Estimates for ideal, clean interfaces

According to estimated r2SCAN+rVV10, the BaZrO$_{3}$(110) (Pm$\bar{3}$m)/PbS(110) (Fm$\bar{3}$m) interface has a work of separation of 1.02 J/m².
According to estimated r2SCAN+rVV10, the Tc(10$\bar{1}$0) (P6$_{3}$/mmc)/Ti$_{2}$AlN(10$\bar{1}$0) (P6$_{3}$/mmc) interface has a work of separation of 2.95 J/m².
According to estimated r2SCAN+rVV10, the VN(100) (Fm$\bar{3}$m)/Ni$_{2}$Si(001) (Pnma) interface has a work of separation of 2.24 J/m².
According to estimated r2SCAN+rVV10, the Al$_{2}$O$_{3}$(0001) (R$\bar{3}$c)/Y$_{6}$WO$_{12}$(10$\bar{1}$1) (R$\bar{3}$) interface has a work of separation of 2.27 J/m².
According to estimated r2SCAN+rVV10, P6/mmm ThNi2(0001) on P6/mmm YSi2(11-20) has a work of separation of 3.79 J/m².
At the estimated r2SCAN+rVV10 level, the Ba$_{3}$As$_{2}$O$_{8}$(0001) (R$\bar{3}$m)/Ba$_{3}$In$_{2}$O$_{6}$(001) (I4/mmm) interface shows a work of separation of 0.65 J/m².
At the estimated r2SCAN+rVV10 level, the PtGeSe(010) (Pca2$_{1}$)/Cs$_{2}$GeF$_{6}$(110) (Fm$\bar{3}$m) interface shows a work of separation of 0.22 J/m².
At the estimated r2SCAN+rVV10 level, the ZrB$_{2}$(10$\bar{1}$1) (P6/mmm)/CaI$_{2}$(0001) (P$\bar{3}$m1) interface (remark: this method failed a lab check: work of separation) shows a work of separation of 0.35 J/m².
According to estimated r2SCAN+rVV10, P6/mmm TaB2(10-12) on Pm-3n Nb3Ge(110) has a work of separation of 4.57 J/m².
At the estimated r2SCAN+rVV10 level, the SiS$_{2}$(110) (Ibam)/Sr$_{3}$Ti$_{2}$O$_{7}$(001) (I4/mmm) interface shows a work of separation of 0.25 J/m².
At the estimated r2SCAN+rVV10 level, the Hf(10$\bar{1}$1) (P6$_{3}$/mmc)/BiFeO$_{3}$(11$\bar{2}$0) (R3c) interface (remark: this method failed a lab check: work of separation) shows a work of separation of 5.1 J/m².
At the estimated r2SCAN+rVV10 level, the SrCaGe(100) (Pnma)/SrCN$_{2}$(11$\bar{2}$0) (R$\bar{3}$m) interface shows a work of separation of 0.66 J/m².
According to estimated r2SCAN+rVV10, the Nb$_{2}$AlC(10$\bar{1}$0) (P6$_{3}$/mmc)/Te(10$\bar{1}$0) (P3$_{1}$21) interface (remark: this method failed a lab check: work of separation) has a work of separation of 1.88 J/m².
At the estimated r2SCAN+rVV10 level, the Fe(110) (Im$\bar{3}$m)/TbMg(100) (Pm$\bar{3}$m) interface shows a work of separation of 3.13 J/m².
At the estimated r2SCAN+rVV10 level, the Co$_{2}$FeAl(110) (Fm$\bar{3}$m)/WC(10$\bar{1}$1) (P$\bar{6}$m2) interface shows a work of separation of 4.18 J/m².
At the estimated r2SCAN+rVV10 level, the PdGa(100) (P2$_{1}$3)/ZrN(100) (Fm$\bar{3}$m) interface shows a work of separation of 1.97 J/m².